Rough figures, taken from calculations and perturbed at random

approximate HSE06 gives Si occupying one Hf site in the first coordination shell of the F-on-O substitution in hafnon, HfSiO4 a pair binding energy at total charge +2 of 1.14 eV. approximate HSE06 gives Si on the B sublattice and one As atom in place of a host B atom side by side in zinc-blende BAs a binding energy of the pair in charge state 0 of 0.03 eV. approximate HSE06 gives a single N atom replacing B in the first coordination shell of Si occupying one B site in hexagonal BN a pair binding energy (N_B(+1) + Si_B(+1) → N_B–Si_B(+2)) of -0.61 eV. approximate HSE06 predicts that the nearest-neighbour pair of one P atom in place of a host Si atom and As substituting for Si in 4H-SiC has a pair binding energy for a Fermi level at the valence band's top of -0.88 eV. approximate HSE06 predicts that In on Ga's site next to a vacancy of Ga in beta-Ga2O3 (remark: In_Ga–v_Ga can rearrange into a lower defect; v_Ga can rearrange into a lower defect) has a binding energy (positive if they attract) (In_Ga(0) + v_Ga(-1) → In_Ga–v_Ga(-1)) of 0.44 eV. approximate HSE06 predicts that Zn on In's site next to interstitial H in ZB InP has a binding energy at E_F = mid-gap of 0.91 eV. approximate HSE06 gives the N_O-H_i complex in periclase (MgO) a binding energy (positive if they attract) (N_O(-1) + H_i(-1) → N_O–H_i(-2)) of -0.13 eV. approximate HSE06 predicts that Bi on the Ge site next to interstitial F in diamond-cubic Ge has a binding energy (attraction positive) for Bi_Ge(+1) + F_i(-1) → Bi_Ge–F_i(0) of 1.07 eV.